# A fitted model's guesses for known or invented materials

Calculations on a tetragonal Zr3Si(100)/tetragonal MnO2(100) stack with ML-r2SCAN+rVV10 (remark: this method failed a lab check) yield a work of separation of 5.44 J/m².
Calculations on a sillenite Bi12SiO20(110)/L12 ThRh3(110) stack with ML-r2SCAN+rVV10 (remark: this method failed a lab check) yield a work of separation of 2.52 J/m².
Calculations on Fm-3m BaTe(100) on Fm-3m Li2Se(111) with ML-r2SCAN+rVV10 (remark: this method failed a lab check) yield a work of separation of 0.43 J/m².
Calculations on P-3m1 HfS2(0001) on Pnma Pd3B(010) with ML-r2SCAN+rVV10 (remark: this method failed a lab check) yield a work of separation of 1.29 J/m².
Calculations on a NaTl-type LiGa(111)/face-centered cubic Ag(111) stack, coincidence cell 2 with ML-r2SCAN+rVV10 (remark: this method failed a lab check) yield a work of separation of 1.42 J/m².
With ML-r2SCAN+rVV10, we obtain for a tetragonal BaO2(001)/tetragonal SnO2(110) stack (remark: this method failed a lab check) a work of separation of 0.59 J/m².
Calculations on a marcasite-type CuSe2(101)/hexagonal Mg(0001) stack with ML-r2SCAN+rVV10 (remark: this method failed a lab check) yield a work of separation of 2.28 J/m².
Calculations on I4/mmm MoSi2(110) on P6322 BaAl2O4(0001) with ML-r2SCAN+rVV10 (remark: this method failed a lab check) yield a work of separation of 1.47 J/m².